Surrogate-model predictions

β-trisilicon tetranitride (P6₃/m, no. 176), B–C defect pair (B_Si–C_Si) / ML-predicted HSE06 / Eb for (B_Si-C_Si)[2-] formed from B_Si[1-] + C_Si[1-] (isolated defects minus complex): -0.15 eV